ML-r²SCAN+rVV10 shifted to the HSE06 gap predicts that C₈H₁₂Cd₂O₁₁ (P-1) has an absorption coefficient at 589 nm from direct transitions of 0.0 per μm.
ML-r²SCAN+rVV10 shifted to the HSE06 gap predicts that ZrO₂(TeO₃) (P2₁/c) has an absorption coefficient at 589 nm from direct transitions of 0.0 per μm.
ML-r²SCAN shifted to the HSE06 gap gives Sr7Ir(GaO3)6 (R-3) an absorption coefficient at 589 nm from direct transitions of 0.1 per μm.
ML-r²SCAN shifted to the HSE06 gap predicts that CaSnF₆ (R-3m) has an absorption coefficient at 589 nm from direct transitions of 0.0 per μm.